ML-r2SCAN+rVV10 gives cubic CdS(110) on a rhombohedral RbHoO$_{2}$(10$\bar{1}$4) substrate an interface dipole of 2.07 eV.
ML-r2SCAN+rVV10 gives tetragonal Ca$_{4}$Sb$_{2}$O(001) on an orthorhombic BiVO$_{4}$(010) substrate an interface dipole of -0.98 eV.